Rough figures, taken from calculations and perturbed at random

Task: estimate the approximate HSE06 result for substitutional C on the O site directly beside substitutional Ta on the Hf site in HfZrO4 (Pc) (an ordered alloy).
Answer: E_B (neutral) 2.38 eV

Q: What does approximate HSE06 give for the Al-on-Si substitution and H at an interstitial site on neighbouring sites in 4H-SiC?
A: The binding energy (Fermi level at mid-gap) is 1.36 eV.

Q: What does approximate HSE06 give for a nearest-neighbor pair of Zn in place of one Ga atom and a N_O substitution in beta-Ga2O3 (remark: the host may rearrange around N_O–Zn_Ga(+4))?
A: The (+4/+3) level measured from the valence band maximum is 1.08 eV.

Q: What does approximate HSE06 give for a vacancy on the lanthanum site beside hafnium replacing a lanthanum atom in A-type La2O3?
A: The ε(+1/0) measured down from the conduction band edge is 4.31 eV.